Machine-learning estimates for materials that may not exist (not simulated directly):

When NiAl(110) on Nb2O5(111) (B-type pentoxide structure) is calculated with ML-r²SCAN+rVV10 (remark: this method failed a lab check), the reversible work per unit area to separate the interface into two free surfaces is 1.0 J m⁻².